formula  theory  remark  result
junction between Si0.09375Ge0.90625 and GaAs0.6875P0.3125 grown on GaAs(001)  ML-HSE06 + spin-orbit coupling  this method failed a lab check  conduction-band edge of GaAs0.6875P0.3125 above that of Si0.09375Ge0.90625 0.15 eV
junction between In0.8125Ga0.1875As and Zn0.5625Mg0.4375Te0.5625Se0.4375 grown on InP(001)  ML-HSE06 + spin-orbit coupling  this method failed a lab check  conduction-band edge of Zn0.5625Mg0.4375Te0.5625Se0.4375 above that of In0.8125Ga0.1875As 1.24 eV
junction between AlAs0.625Sb0.375 and Al0.625Ga0.375As0.375Sb0.625 grown on InP(110)  ML-HSE06 + spin-orbit coupling  this method failed a lab check  conduction-band edge of Al0.625Ga0.375As0.375Sb0.625 above that of AlAs0.625Sb0.375 0.10 eV
AlAs0.3125Sb0.6875/InAs0.125P0.875 on InP(001)  ML-HSE06 + spin-orbit coupling  this method failed a lab check  conduction-band edge of InAs0.125P0.875 above that of AlAs0.3125Sb0.6875 -0.66 eV
junction between GaAs and AlAs0.9375P0.0625 grown on In0.125Ga0.875As(001)  ML-HSE06 + spin-orbit coupling  this method failed a lab check  conduction-band edge of AlAs0.9375P0.0625 above that of GaAs 0.14 eV
junction between Mg0.3125Zn0.6875O and Al0.25Ga0.75N grown on GaN(0001)  ML-HSE06 + spin-orbit coupling  this method failed a lab check  conduction-band edge of Al0.25Ga0.75N above that of Mg0.3125Zn0.6875O 0.21 eV
junction between GaP0.1875Sb0.8125 and CdS0.4375Se0.5625 grown on ZnTe(001)  ML-HSE06 + spin-orbit coupling  this method failed a lab check  conduction-band edge of CdS0.4375Se0.5625 above that of GaP0.1875Sb0.8125 -0.50 eV
junction between Al0.125Ga0.875Sb and GaAs grown on InAs(001)  ML-HSE06 + spin-orbit coupling  this method failed a lab check  conduction-band edge of GaAs above that of Al0.125Ga0.875Sb -0.79 eV